Compound & Symmetry & Method & Longitudinal sound speed [km/s] \\
\hline
Sr$_5$Pt$_4$Zn$_4$ & I4/m & ML-r2SCAN meta-GGA & 3.30 \\